Estimated by a model fitted to DFT

* ZrSi(010)/CoGe(001) stack: ML-predicted r2SCAN+rVV10 interfacial work of separation 3.71 J/m2